Predictions of a model fitted to DFT for known or invented materials:

C4H6HgN8 [I41/a] by ML-r2SCAN+rVV10 → predicted band gap 4.2 eV
Ga3SbAs2 [I-4m2] by ML-r2SCAN+rVV10 → predicted band gap 0.5 eV